ML estimates for real and hypothetical materials.

Calculations on Fm-3m PbSe(100) on Fm-3m NaI(100) with ML-r2SCAN+rVV10 (remark: this method failed a lab check) yield a work of separation (WoS) of 0.38 J/m².

With ML-r2SCAN, we obtain for the (001) surface of BaV6Pt3Rh3 (space group P4/mmm) a workfunction of 1.71 eV.

Calculations on Zn0.6875Mg0.3125S0.125Se0.875/Cd0.1875Mg0.8125S on GaSb(001) with ML-HSE06 + spin-orbit coupling (remark: this method failed a lab check) yield an electron barrier from Zn0.6875Mg0.3125S0.125Se0.875 into Cd0.1875Mg0.8125S of 0.31 eV.

With ML-r2SCAN+rVV10, we obtain for R-3m Bi4Te3(10-11) on Fdd2 Ag2O3(010) (remark: this method failed a lab check) a work of separation (WoS) of 3.66 J/m².

Calculations on barium hafnium tungsten oxide (BaHfWO6) (space group Pna21, no. 33) with ML-r2SCAN yield an electron effective mass m* of 1.96 m₀.

With ML-r2SCAN, we obtain for Ba2Zn2Te3Se (space group C2, no. 5) a shear modulus of 14.4 GPa.

With ML-r2SCAN, we obtain for AgSi on amorphous Al2O3 (remark: a learned potential made the glass) a rigid work of separation of 0.96 J/m².

With ML-r2SCAN, we obtain for the (101) surface plane of ErRuAsO (space group P4/nmm, no. 129) a workfunction of 4.22 eV.

With ML-HSE06 + spin-orbit coupling, we obtain for Al0.6875Ga0.3125As0.5P0.5/In0.5625Ga0.4375P on Al0.3125Ga0.6875P(001) (remark: this method failed a lab check) a hole barrier from Al0.6875Ga0.3125As0.5P0.5 into In0.5625Ga0.4375P of -0.23 eV.

Calculations on Al4GeSb2Se (space group I-4) with ML-r2SCAN yield a static dielectric constant ε0 of 12.2.

With ML-HSE06 + spin-orbit coupling, we obtain for MgS0.25Se0.75/InAs0.125P0.875 on InAs(001) (remark: this method failed a lab check) a hole barrier from MgS0.25Se0.75 into InAs0.125P0.875 of -1.42 eV.

With ML-r2SCAN, we obtain for the (02-21) surface plane of barium lithium calcium hydride (BaLi2CaH6) (space group R3, no. 146) an IP of 4.77 eV.

Calculations on La24H18CuN2O8 (space group R-3) with ML-r2SCAN+rVV10 yield a shear modulus of 33.0 GPa.

With ML-DD-r2SCANH with spin-orbit coupling, we obtain for lead gallium oxide (PbGa2O4) (space group Ama2, no. 40) a predicted band-gap energy of 5.71 eV.

Calculations on yttrium zirconium scandium oxide (Y5Zr5Sc3O22) (space group P-1, no. 2) with ML-HSEsol yield a static dielectric constant ε0 of 23.5.

With ML-r2SCAN, we obtain for Mo on 4H-SiC(0001) an interfacial energy σ of 1.86 J/m².

With ML-HSE06, we obtain for Ca13Al6Ge8O (space group C2/m, no. 12) a predicted band-gap energy of 0.00 eV.

Calculations on the Al0.5Ga0.5As0.4375Sb0.5625–Hg0.1875Zn0.6875Mg0.125Se heterointerface grown on AlP(110) with ML-HSE06 + spin-orbit coupling (remark: this method failed a lab check) yield an electron barrier from Al0.5Ga0.5As0.4375Sb0.5625 into Hg0.1875Zn0.6875Mg0.125Se of -0.03 eV.

With ML-r2SCAN, we obtain for the (130) surface plane of Be3SiAg6Ge2Se12 (space group C2/c, no. 15) (from the bulk band edges) an IP of 5.73 eV.

Calculations on the (001) surface plane of zinc platinum calcium oxide (ZnPtCa2O4) (space group P2/m, no. 10) (from the bulk band edges) with ML-r2SCAN yield an IP of 3.51 eV.

With ML-r2SCAN, we obtain for Sc3Ga2B2 (space group Cmmm) a shear modulus of 86 GPa.

Calculations on amorphous SiO2/HfO2 with an oxide layer of 50% Al and 50% Mg, at 10.9×10¹⁴ cations/cm² with ML-r2SCAN (remark: a learned potential made the glass; this method failed a lab check; the HfO2 is largely crystalline) yield a threshold voltage shift of -0.129 V.

Calculations on the Pt–Ti exchange defect in TiPt3 intermetallic (space group Pm-3m, no. 221) (charge: 0) with ML-r2SCAN yield an energy required to interchange two atoms on nearby lattice sites of 2.00 eV.

Calculations on amorphous Te47C24N18Si11 at 2.797 g/cm³ with ML-r2SCAN (remark: a learned potential made the glass) yield an ε(0) of 17.0.